Rough figures, taken from calculations and perturbed at random.

Within the approximate HSE06 + SOC approximation, the hole barrier from the first layer into the second for the Al$_{0.4375}$Ga$_{0.5625}$As$_{0.8125}$Sb$_{0.1875}$–In$_{0.3125}$Al$_{0.125}$Ga$_{0.5625}$As heterointerface, (001) orientation, at the in-plane lattice constant of InP takes the value about 0.08 eV.
With the approximate HSE06 + SOC functional, the hole barrier from the first layer into the second for In0.0625Al0.9375As/InAs on InP(001) works out to about -0.33 eV.
For the Al$_{0.875}$Ga$_{0.125}$As$_{0.75}$P$_{0.25}$–gallium arsenide heterointerface, (001) orientation, at the in-plane lattice constant of GaAs, the hole barrier from the first layer into the second expected from approximate HSE06 + SOC is about -0.58 eV.
As for GaN/In0.125Ga0.875N on GaN(10−10) (remark: this method failed a lab check: barrier for holes), the hole barrier from the first layer into the second with approximate HSE06 + SOC comes out at -0.16 eV.
For the AlGaN (56.25% Al)–AlGaN (43.75% Al) heterointerface, (0001) orientation, at the in-plane lattice constant of GaN (remark: this method failed a lab check: barrier for holes), the approximate HSE06 + SOC hole barrier from the first layer into the second is 0.2 eV.
For the In$_{0.4375}$Al$_{0.3125}$Ga$_{0.25}$Sb–InAlAs (93.75% In) heterointerface, (110) orientation, at the in-plane lattice constant of GaSb, the hole barrier from the first layer into the second at the approximate HSE06 + SOC level of theory is about 0.5 eV.
In the approximate HSE06 + SOC description of the InAlAs (62.5% In)–In$_{0.5625}$Al$_{0.4375}$As$_{0.75}$Sb$_{0.25}$ heterointerface, (001) orientation, at the in-plane lattice constant of In$_{0.5}$Ga$_{0.5}$As, the hole barrier from the first layer into the second is -0.4 eV.
